{"formula": "amorphous Se54Ga42Zn4 oxide", "xc": "ML-r²SCAN+rVV10", "remark": "a learned potential made the glass", "formation energy per atom [eV atom⁻¹]": -1.5}
{"formula": "glassy antimony-tellurium (23 at.% Sb and 77 at.% Te)", "xc": "ML-r²SCAN+rVV10", "remark": "a learned potential made the glass", "formation energy per atom [eV atom⁻¹]": 0.1}
{"formula": "glassy germanium-silicon-sulfur (11 at.% Ge, 17 at.% Si and 72 at.% S)", "xc": "ML-r²SCAN+rVV10", "remark": "a learned potential made the glass", "formation energy per atom [eV atom⁻¹]": -0.4}
{"formula": "amorphous Al59Nb22Ta19 oxide", "xc": "ML-r²SCAN+rVV10", "remark": "a learned potential made the glass", "formation energy per atom [eV atom⁻¹]": -3.1}
{"formula": "amorphous Ge11H79S10", "xc": "ML-r²SCAN+rVV10", "remark": "a learned potential made the glass", "formation energy per atom [eV atom⁻¹]": -0.5}
{"formula": "glassy molybdenum-silicon-carbon (16 at.% Mo, 20 at.% Si and 64 at.% C, density 1.889 g/cm³)", "xc": "ML-r²SCAN+rVV10", "remark": "a learned potential made the glass", "formation energy per atom [eV atom⁻¹]": 0.5}
{"formula": "glassy Zr30.4Al9.6O30N30", "xc": "ML-r²SCAN+rVV10", "remark": "a learned potential made the glass", "formation energy per atom [eV atom⁻¹]": -2.5}
{"formula": "melt-quenched amorphous Si–La–Ti–O (28.8 at.% Si, 3 at.% La, 2 at.% Ti and 66.2 at.% O)", "xc": "ML-r²SCAN+rVV10", "remark": "a learned potential made the glass", "formation energy per atom [eV atom⁻¹]": -3.1}